Surrogate-model predictions

According to surrogate HSE06, the B-on-Hf substitution in the first coordination shell of one As atom in place of a host Hf atom in m-HfO2 (remark: shallow levels aren't counted) has a -2/-4 ionization level above the VBM of 4.92 eV.
According to ML-HSE06, a vacant Si site beside Se in place of one C atom in 4H-SiC (remark: shallow levels aren't counted) has a ε(-1/-2) − E_V of 2.51 eV.
At the estimated HSE06 level, the Ag_Al-La_Al pair in wurtzite AlN (remark: shallow levels aren't counted) shows a +2/+1 level, VBM-referenced of 0.06 eV.
According to ML-predicted r2SCAN, Pt_i^+2 in rhombohedral LaAlO3 has an activation energy for migration of 2.38 eV.
At the estimated HSE06 level, the Cl_Si substitutional defect paired with Pd substituting for Si at nearest-neighbour distance in silicon shows a binding energy for E_F pinned at mid-gap of 1.96 eV.
At the surrogate HSE06 level, the C_W-Cl_i complex in 2H-WSe2 shows a binding energy (positive if they attract) (C_W(0) + Cl_i(+1) → C_W–Cl_i(+1)) of 0.86 eV.
At the ML-predicted HSE06 level, diffusion of interstitial vanadium in gallium monophosphide (q = 0) shows a migration barrier of 1.16 eV.
At the ML-HSE06 level, a complex of a Ga_Zn substitution and Ti replacing an In atom in InGaZnO4 [P2/m] (an ordered alloy) shows a binding energy at E_F = the conduction band's bottom of -0.29 eV.
At the ML-estimated HSE06 level, the nearest-neighbour pair of Fe at a site normally held by Al and one In atom in place of a host Al atom in corundum (Al2O3) shows a fixed-charge binding energy (q = 0) of 0.07 eV.
At the ML-HSE06 level, a single Y atom replacing In in the first coordination shell of Y on the In sublattice in bixbyite In2O3 shows a defect-pair binding energy for Y_In(0) + Y_In(0) → Y_In–Y_In(0) of -0.02 eV.
At the ML-HSE06 level, F at an interstitial site in the first coordination shell of a single Si atom replacing Cu in cuprite Cu2O shows a binding energy (positive if they attract) (Fermi level at the conduction band's bottom) of 0.21 eV.
At the ML-estimated HSE06 level, the nearest-neighbour configuration of Al at a site normally held by Ga and Mo substituting for In in In0.5Ga0.5As, with In and Ga in alternate (001) planes (the real alloy is mostly random) shows a defect-pair binding energy for Al_Ga(0) + Mo_In(+1) → Al_Ga–Mo_In(+1) of -0.01 eV.
According to ML-predicted HSE06, La in place of one Zr atom next to a F_i interstitial in HfZrO4 [Pc] (an ordered alloy) (remark: shallow levels aren't counted) has a ε(+1/0) above the valence band maximum of 0.59 eV.
At the ML-estimated HSE06 level, interstitial Li beside Li substituting for C in diamond (C) shows a pair binding energy for a Fermi level at mid-gap of 4.45 eV.
At the ML-predicted HSE06 level, a selenium atom occupying an oxygen site beside a Ca_Ga substitution in β-Ga2O3 shows a complex binding energy with E_F at the host's own trapped hole's level of 1.71 eV.
According to ML-HSE06, a complex of an I_O substitution and a missing oxygen atom in anatase TiO2 (remark: shallow levels aren't counted) has a ε(+5/+3) above the valence band maximum of 1.09 eV.
At the estimated HSE06 level, a single Ca atom replacing Ga and Sr at a site normally held by Ga side by side in wurtzite GaN (remark: shallow levels aren't counted) shows a transition level above valence band (0/-1) of 0.71 eV.
At the estimated HSE06 level, Mo on Sc's site next to interstitial Cl in bixbyite Sc2O3 (remark: shallow levels aren't counted) shows a ε(+4/+3) referenced to the valence band edge of 1.34 eV.
According to estimated HSE06, Ni substituting for Zn next to an extra, interstitial Be atom in wurtzite ZnO [P63mc] has a binding energy of the neutral pair of 0.39 eV.
According to ML-HSE06, As on Ge's site next to Te on O's site in argutite (GeO2) (remark: shallow levels aren't counted) has a position of the +5/+3 level above the VBM of 0.16 eV.
At the ML-HSE06 level, the 1NN complex of an extra Zr atom between lattice sites with the Sn-on-Zr substitution in monoclinic ZrO2 shows a fixed-charge binding energy for Sn_Zr(-2) + Zr_i(+1) → Sn_Zr–Zr_i(-1) of 1.38 eV.
According to estimated HSE06, a complex of S in place of one O atom and a Be_i interstitial in α-quartz SiO2 has a binding energy for all-neutral constituents of 0.35 eV.
At the ML-estimated r2SCAN level, the -2 state of C_i in zircon, ZrSiO4 shows a long-range migration barrier of 1.26 eV.
According to ML-DFT (r2SCAN), interstitial vanadium diffusion in ordered zinc-blende Si0.5Ge0.5 (+2 charge state) has a migration barrier of 1.5 eV.